Machine-learning estimates, not calculations

We ran ML-HSE06 on the first-neighbour pair formed by a single Li atom replacing Ga and Lu substituting for Ga in zinc-blende GaAs [F-43m] and found that its association energy for Li_Ga(-2) + Lu_Ga(0) → Li_Ga–Lu_Ga(-2) is 0.06 eV.
When the Br_O-N_i complex in alpha-quartz SiO2 [P3221] is calculated with ML-HSE06, the fixed-charge binding energy for Br_O(+1) + N_i(-1) → Br_O–N_i(0) is 2.27 eV.
We ran ML-estimated HSE06 on interstitial K next to interstitial Mn in monoclinic HfO2 and found that its binding energy (positive if they attract) (K_i(+1) + Mn_i(+4) → K_i–Mn_i(+5)) is -0.64 eV.
We ran estimated HSE06 on the V_In-K_i pair in bixbyite In2O3 [Ia-3] and found that its Fermi-level-dependent binding energy at mid-gap is 1.04 eV.